Estimates for ideal, clean interfaces

We ran ML-predicted r²SCAN+rVV10 on tetragonal HfH2(101) on a tetragonal InPS4(100) substrate (remark: this method failed a lab check: work of separation) and found that its ideal work of separation is 1.05 J/m^2.
We ran ML-predicted r²SCAN+rVV10 on cubic TiRu(110) on a cubic Cs2SnCl6(110) substrate (remark: this method failed a lab check: work of separation) and found that its ideal work of separation is 1.23 J/m^2.
We ran ML-predicted r²SCAN+rVV10 on Pm-3m TiRe(100) on I4/mmm KrF2(112) (remark: this method failed a lab check: work of separation) and found that its ideal work of separation is 6.81 J/m^2.
We ran ML-predicted r²SCAN+rVV10 on tetragonal Zr5Te4(100) on a cubic PbTiO3(110) substrate (remark: this method failed a lab check: work of separation) and found that its ideal work of separation is 1.25 J/m^2.
When R3m NiS(10-11) on Fddd TiSi2(111) is calculated with ML-predicted r²SCAN+rVV10, the ideal work of separation is 2.04 J/m^2.
When P6422 TaSi2(0001) on Fm-3m Ag(110) is calculated with ML-predicted r²SCAN+rVV10, the ideal work of separation is 2.43 J/m^2.
When the Cu(111)/WB(110) interface is calculated with ML-predicted r²SCAN+rVV10 (remark: this method has passed no lab check, and failed one on pairs that react), the ideal work of separation is 3.44 J/m^2.
We ran ML-predicted r²SCAN+rVV10 on tetragonal TiSb2(110) on a rhombohedral La4Ti3O12(0001) substrate (remark: this method failed a lab check: work of separation) and found that its ideal work of separation is 0.95 J/m^2.
We ran ML-predicted r²SCAN+rVV10 on Cmcm TiSi2(010) on Immm K2PtS2(001) (remark: this method failed a lab check: work of separation) and found that its ideal work of separation is 0.44 J/m^2.
We ran ML-predicted r²SCAN+rVV10 on the Pb(111)/IrO2(110) interface (remark: this method has passed no lab check, and failed one on pairs that react) and found that its ideal work of separation is 1.77 J/m^2.
When α-Pt2Si(112) on a tetragonal CuInS2(110) substrate is calculated with ML-predicted r²SCAN+rVV10 (remark: this method failed a lab check: work of separation), the ideal work of separation is 1.52 J/m^2.
We ran ML-predicted r²SCAN+rVV10 on rhombohedral Bi3Se4(0001) on a rock-salt LiF(100) substrate (remark: this method failed a lab check: work of separation) and found that its ideal work of separation is 0.17 J/m^2.
We ran ML-predicted r²SCAN+rVV10 on cubic NiAl(110) on a tetragonal MgH2(110) substrate (remark: this method failed a lab check: work of separation) and found that its ideal work of separation is 1.25 J/m^2.
When cubic ZrO2(111) on a cubic SiC2N4(111) substrate is calculated with ML-predicted r²SCAN+rVV10, the ideal work of separation is 1.32 J/m^2.
When α-W(100) on an orthorhombic Cu2GeTe3(101) substrate is calculated with ML-predicted r²SCAN+rVV10, the ideal work of separation is 3.26 J/m^2.
When cubic TiC(100) on a hexagonal Ti(10-10) substrate is calculated with ML-predicted r²SCAN+rVV10, the ideal work of separation is 3.99 J/m^2.
When orthorhombic HfSi2(010) on an antiperovskite Ti3AlC(100) substrate is calculated with ML-predicted r²SCAN+rVV10, the ideal work of separation is 3.67 J/m^2.
We ran ML-predicted r²SCAN+rVV10 on Pa-3 ZnSe2(110) on Fm-3m ZrO2(110) and found that its ideal work of separation is 0.79 J/m^2.
We ran ML-predicted r²SCAN+rVV10 on I4/mmm VNi3(001) on P63/mmc Ti(0001) and found that its ideal work of separation is 5.5 J/m^2.
When Fm-3m SnF3(111) on Fm-3m Ar(111) is calculated with ML-predicted r²SCAN+rVV10, the ideal work of separation is 0.14 J/m^2.
We ran ML-predicted r²SCAN+rVV10 on fcc Ac(110) on a cubic Ca(100) substrate and found that its ideal work of separation is 1.17 J/m^2.
We ran ML-predicted r²SCAN+rVV10 on Fm-3m Pt(100) on Fm-3m BaSe(100) (remark: this method failed a lab check: work of separation) and found that its ideal work of separation is 1.52 J/m^2.
When monoclinic CuAl(10-1) on a TiSi2-type RuAl2(001) substrate is calculated with ML-predicted r²SCAN+rVV10 (remark: this method failed a lab check: work of separation), the ideal work of separation is 2.86 J/m^2.
When SnSe(100) [Pnma] on a trigonal SnSe2(0001) substrate is calculated with ML-predicted r²SCAN+rVV10, the ideal work of separation is 0.33 J/m^2.
We ran ML-predicted r²SCAN+rVV10 on tetragonal CdGeAs2(100) on a zinc-blende ZnTe(110) substrate and found that its ideal work of separation is 0.38 J/m^2.
When tetragonal Hf3Te2(001) on a CsCl-type TbZn(100) substrate is calculated with ML-predicted r²SCAN+rVV10, the ideal work of separation is 1.84 J/m^2.
We ran ML-predicted r²SCAN+rVV10 on Fm-3m ThN(111) on Pmn21 WTe2(001) and found that its ideal work of separation is 1.75 J/m^2.
When cubic C(110) on a Ruddlesden-Popper Ba2ZrS4(001) substrate is calculated with ML-predicted r²SCAN+rVV10, the ideal work of separation is 0.96 J/m^2.
We ran ML-predicted r²SCAN+rVV10 on β-Ta2N(0001) on a PbFCl-type CaHBr(001) substrate (remark: this method failed a lab check: work of separation) and found that its ideal work of separation is 0.25 J/m^2.
We ran ML-predicted r²SCAN+rVV10 on hexagonal Ti(10-11) on a tetragonal Ti2N(110) substrate and found that its ideal work of separation is 4.33 J/m^2.
When P21/c Pt5Se4(001) on R-3m NaScO2(10-14) is calculated with ML-predicted r²SCAN+rVV10 (remark: this method failed a lab check: work of separation), the ideal work of separation is 0.52 J/m^2.
When 413 MAX phase AlTi4N3(0001) on a cubic Ar(100) substrate is calculated with ML-predicted r²SCAN+rVV10 (remark: this method failed a lab check: work of separation), the ideal work of separation is 0.18 J/m^2.